Estimates, from a fitted model

Table. ML-estimated static dielectric constant.
Li₂PbS₂: 38.7
LiSe₂VO₉: 9.7
TbTiNbO6: 28.3
Ag2PdSe2O8: 7.7
RbCr2InO8: 7.3
LiNiO₄Ta: 15.2
BaNb₀.₀₈Ti₀.₉₂O₃: 197
YZrTaO₆: 24.3
CoWMoO6: 19.0
Sr1.85Ba0.15NbYLa0.036O6.05: 30.3
Ba₂Mg₀.₉₈Zn₀.₀₂WO₆ (Fm-3m, #225): 18.3
Sr₃Ta₂CoO₉: 26.4
SrIBr: 8.9
Nd0.99Ba0.01MnO3: 18.3
ZnFeSeS (P4/nmm): 11.1
Ba₂MgSi₂Te₃O₁₃: 10.8